Predictions of a model fitted to DFT for real and hypothetical materials

ML-r²SCAN+rVV10 run on amorphous Si78B13Al9 oxynitride with 44% N (remark: a learned potential made the glass) finished: E = 138 GPa